Learned estimates of DFT results for known or invented materials.

Calculations on the point defect O_N in Ca2O(CN2) (R-3m, No. 166) (in the growth that favours it most) with ML-r2SCAN with HSE06 band edges (remark: further charges may be stable) yield a defect formation energy ΔHD,q (q = 0, EF = EV) of 2.65 eV.

Calculations on La3Au5O12 (Pnnm, No. 58) with ML-r2SCAN yield an optical index n of 2.38.